These calculated values have been blurred a little, so none is exact.

If you need the lowest energy found at a separation of 3.74 Å relative to the nearest-neighbor pair (charge state +2) for In_Ga–F_N in GaN (gallium(III) nitride), approximate r2SCAN meta-GGA gives about 0.12 eV.
The entry for F on O's site next to a vacancy of Sc in cubic Sc2O3 (Ia-3) records the approximate r2SCAN meta-GGA lowest energy found at a separation of 4.41 Å relative to the nearest-neighbor pair (charge state -2) as 0.7 eV.
The approximate r2SCAN meta-GGA number for the lowest energy found at a separation of 4.52 Å relative to the nearest-neighbor pair (charge state 0) of P_Si–Ga_Si in Si (elemental silicon) is about 0.41 eV.
The approximate r2SCAN meta-GGA prediction for the lowest energy found at a separation of 2.99 Å relative to the nearest-neighbor pair (charge state 0) of S_N–Mg_B in cubic boron nitride is -0.65 eV.
The approximate r2SCAN meta-GGA number for the lowest energy found at a separation of 3.85 Å relative to the nearest-neighbor pair (charge state -1) of La on Al's site next to Mg on Al's site in α-Al2O3 (R-3c) is about -0.17 eV.
Method: approximate r2SCAN meta-GGA; property: lowest energy found at a separation of 3.83 Å relative to the nearest-neighbor pair (charge state +1); structure: Mo_In–C_O in cubic indium sesquioxide (remark: a level of C_O–Mo_In may be missing); value: about 1.87 eV.
Note on W_Hf–C_O in monoclinic HfZrO₄ (hafnium zirconate) (Pc, ordered alloy): lowest energy found at a separation of 3.55 Å relative to the nearest-neighbor pair (charge state 0) with approximate r2SCAN meta-GGA is about 3.00 eV.
The predicted lowest energy found at a separation of 4.71 Å relative to the nearest-neighbor pair (charge state 0) for In on Ge's site next to P on Ge's site in diamond-cubic Ge (Fd-3m), using approximate r2SCAN meta-GGA, is 0.60 eV.
With the approximate r2SCAN meta-GGA functional, the lowest energy found at a separation of 3.73 Å relative to the nearest-neighbor pair (charge state +2) for S_N–C_Ga in GaN (gallium(III) nitride) works out to about 1.1 eV.
Our approximate r2SCAN meta-GGA estimate of the lowest energy found at a separation of 4.7 Å relative to the nearest-neighbor pair (charge state -2) for Si_As–Mg_Ga in GaAs (gallium(III) arsenide) is about -0.78 eV.
With approximate r2SCAN meta-GGA, the lowest energy found at a separation of 4.2 Å relative to the nearest-neighbor pair (charge state +1) for N on O's site next to a vacancy of O in monoclinic ZrO2 (P21/c) is 0.34 eV.
